Machine-learning estimates, not calculations

With ML-estimated r²SCAN+rVV10, we obtain for MoP (10-10) [P-6m2]/TmTl (111) [Pm-3m] an interface separation energy of 2.6 J/m2.

With ML-estimated r²SCAN+rVV10, we obtain for Ag (111) [Fm-3m]/NbGe2 (0001) [P6222] an interface separation energy of 2.2 J/m2.

With ML-estimated r²SCAN+rVV10, we obtain for W2C (010) [Pbcn]/YMg (110) [Pm-3m] an interface separation energy of 3.8 J/m2.

Calculations on ThGe (100) [Fm-3m]/In4Te3 (010) [Pnnm] with ML-estimated r²SCAN+rVV10 (remark: this method failed a lab check: work of separation) yield an interface separation energy of 0.7 J/m2.

With ML-estimated r²SCAN+rVV10, we obtain for BAs (111)A [F-43m]/Sc2O2S (0001) [P63/mmc] an interface separation energy of 1.8 J/m2.

Calculations on LaAlO3 (11-20) [R-3c]/Zn2V2O7 (021) [C2/m] with ML-estimated r²SCAN+rVV10 yield an interface separation energy of 1.5 J/m2.

With ML-estimated r²SCAN+rVV10, we obtain for BaSnF6 (01-12) [R-3]/ZrO2 (110) [Fm-3m] an interface separation energy of 1.6 J/m2.

Calculations on B13C2 (01-15) [R-3m]/Hf (0001) [P63/mmc] with ML-estimated r²SCAN+rVV10 yield an interface separation energy of 5 J/m2.

Calculations on WC (10-10) [P-6m2]/Cd (0001) [P63/mmc] with ML-estimated r²SCAN+rVV10 yield an interface separation energy of 1.4 J/m2.

Calculations on Pm-3m NbIr3(111) on P-31m PbSb2O6(11-20) with ML-estimated r²SCAN+rVV10 (remark: this method failed a lab check: work of separation) yield an interface separation energy of 2.6 J/m2.

Calculations on Fm-3m Ca(100) on I4/mmm TiGa3(001) with ML-estimated r²SCAN+rVV10 yield an interface separation energy of 2 J/m2.

Calculations on KH (110) [Fm-3m]/SnO (001) [P4/nmm] with ML-estimated r²SCAN+rVV10 yield an interface separation energy of 0.2 J/m2.

With ML-estimated r²SCAN+rVV10, we obtain for Ru7B3 (10-10) [P63mc]/Ir2Si (001) [Pnma] an interface separation energy of 4.4 J/m2.

With ML-estimated r²SCAN+rVV10, we obtain for R3m NiS(02-21) on Pnma GeSe(100) (remark: this method failed a lab check: work of separation) an interface separation energy of 0.5 J/m2.

Calculations on CuAl2 (110) [I4/mcm]/ScAlN2 (010) [Pmc21] [wurtzite (10-10)] with ML-estimated r²SCAN+rVV10 (remark: this method failed a lab check: work of separation) yield an interface separation energy of 2 J/m2.

With ML-estimated r²SCAN+rVV10, we obtain for Pm-3n Nb3Ge(111) on P63/mmc Zr2N2S(0001) (remark: this method failed a lab check: work of separation) an interface separation energy of 2.7 J/m2.